Q: What does ML-DFT (r2SCAN) give for Nb3C3Sb (Pmmm, no. 47)?
A: The plasma frequency is 4.72 eV.

Task: estimate the ML-DFT (r2SCAN) result for Hf3Ta2Nb5Mo6 (Imma, no. 74).
Answer: plasma frequency 5.12 eV

Q: What does ML-DFT (r2SCAN) give for Ba2Zn3Ga5 (P-4m2, no. 115)?
A: The plasma frequency is 4.71 eV.

Task: estimate the ML-DFT (r2SCAN) result for Be2CoTe10Pd (P-62m, no. 189).
Answer: plasma frequency 3.01 eV

Task: estimate the ML-DFT (r2SCAN) result for Ta6Ni16Si7 (Pm).
Answer: plasma frequency 1.68 eV

Task: estimate the ML-DFT (r2SCAN) result for Y3Au7Si4 (C2/m, no. 12).
Answer: plasma frequency 3.40 eV

Task: estimate the ML-DFT (r2SCAN) result for Y2PdPt (Amm2, no. 38).
Answer: plasma frequency 4.58 eV

Q: What does ML-r²SCAN, from the Fermi surface give for Ni3Au4 (I4/mmm, no. 139)?
A: The mean plasma frequency is 5.34 eV.

Q: What does ML-DFT (r2SCAN) give for Sr3ScSn2O9 (P-3m1, no. 164)?
A: The plasma frequency is 1.32 eV.

Q: What does ML-r²SCAN+rVV10 give for Cu2Sb3Te10 (Fmm2, no. 42)?
A: The plasma frequency is 2.46 eV.

Q: What does ML-DFT (r2SCAN) give for Sr12GaAg12Sn3 (C2/m, no. 12)?
A: The plasma frequency is 1.96 eV.

Task: estimate the ML-DFT (r2SCAN) result for V7Se10 (C2/m, no. 12).
Answer: plasma frequency 0.56 eV